ML estimates for real and hypothetical materials.

ML-r2SCAN with HSE06's shift gives a-Sc4Se62Te34 (remark: a learned potential made the glass; this method failed a lab check) a predicted Tauc gap of 0.86 eV.
ML-r2SCAN+rVV10 with HSE06 band edges predicts that NiAl(110)/BaPbO3(001) (remark: this method failed a lab check) has an electron barrier of -0.90 eV.
ML-r²SCAN gives Ga and Sc on each other's sites in Sc6GaC4 (Cmcm) (charge: 0) an energy to exchange two nearby atoms of 3.78 eV.
ML-r2SCAN with HSE06 band edges predicts that PtSn2 on In2AsP(001) (remark: this method failed a lab check) has an electron barrier of 0.04 eV.